Neural-network predictions for possibly hypothetical materials:

With ML-r²SCAN+U, we obtain for MnAl₃V₃Ga₃BiF₂₄ in P312, No. 149 an ω_max of 665 1/cm.
With ML-DFT (r2SCAN), we obtain for the europium titanium chromium arsenide EuTiCr₃As₅ in P6₃mc, No. 186 an ω_max of 307 1/cm.
Calculations on Li₂MnZn₂Cr₂In in Cmmm, No. 65 with ML-DFT (r2SCAN) yield an ω_max of 359 1/cm.
With ML-DFT (r2SCAN), we obtain for ZrPd2P2 in P2 an ω_max of 401 1/cm.